Estimates, from a fitted model

# ML-estimated band gap E_g [eV]
GeSe0.95O0.05: 1.21
PrGe3N5: 3.00
Ba2GeTe4: 1.07
SrHf(PO4)2: 6.45
O6Pb4Se: 3.14
Li6Fe4Si2Ge3Se17: 1.66
Cs2ReH9: 5.07
Ca2CrO4: 1.10
CdS0.14Te0.86: 1.44
BiOBr0.95I0.05: 2.46
CsPbI0.91Br2.09: 2.21
Ba4Y2S4Br5: 3.52
GaAs0.99N0.01: 1.31
K4ZrS4: 3.27
ZnBa2TeO6: 3.66
InH9C2.7N0.3: 4.16
CsSnN: 1.32
Hf0.2MgCu2Si0.8S4: 3.00
La4Ti9Ge4O30: 3.31
Ca2.39Ho1.61Bi3: 0.19
cesium dichlorobromide: 3.03
SnLaNaS3: 2.15
PrLuAl4Cd2Se11: 2.42
Nd3MoSe6Cl3: 1.55